CsCe2Cl4F3 (space group Cmmm)
functional: ML-HSE06
estimated band gap: 4.42 eV

Ca2CuB2RhO9 (space group P21)
functional: ML-HSE06
estimated band gap: 1.34 eV